Task: estimate the ML-DFT-r2SCAN result for orthorhombic Ga2Sn5Te2 [Cmce, orthorhombic].
Answer: plasma frequency 2.44 eV

Task: estimate the ML-r2SCAN with HSE06 band edges result for Eu_Cr in monoclinic CrKP2S7 [C2, monoclinic] (remark: further charges may be stable).
Answer: transition level above valence band (+1/0) 0.74 eV

Q: What does ML-r2SCAN+rVV10 give for Cmcm YGe(001) on P63/mmc Na3As(10-11) (remark: this method failed a lab check)?
A: The work of separation is 0.84 J/m².

Task: estimate the ML-DFT-r2SCAN result for Ca24Hf3RuO32 [Pm-3m] (remark: without LO-TO splitting).
Answer: top optical phonon 616 cm⁻¹

Q: What does ML-r2SCAN+rVV10 give for Hf20Si28Te16Se36 glass (remark: a learned potential made the glass)?
A: The formation energy is -0.59 eV/atom.

Q: What does ML-DFT-r2SCAN give for Si0.55Y0.16Sc0.16La0.13O1.001N0.516 glass (remark: a learned potential made the glass)?
A: The predicted gap with tail states is 3.29 eV.

Q: What does ML-DFT-r2SCAN give for monoclinic GaBiTe3 [Cc, monoclinic]?
A: The electronic permittivity by r2SCAN is 12.9.

Q: What does ML-DFT-HSE06 give for monoclinic C17H13NO2 [P21, monoclinic]?
A: The predicted band gap is 3.54 eV.

Q: What does ML-r2SCAN+rVV10 give for monoclinic TaKOCl4 [C2, monoclinic]?
A: The predicted band gap is 3.30 eV.

Q: What does ML-DFT-r2SCAN give for amorphous Sb58Sr42 oxide (remark: a learned potential made the glass)?
A: The formation energy is -2.33 eV/atom.

Task: estimate the ML-DFT-HSE06 result for rhombohedral ZrPbBa3O6 [R-3c, rhombohedral].
Answer: predicted band gap 3.70 eV

Task: estimate the ML-DFT-r2SCAN result for triclinic ordered TiSi0.875Sn0.125 [P-1, triclinic].
Answer: predicted band gap 0.00 eV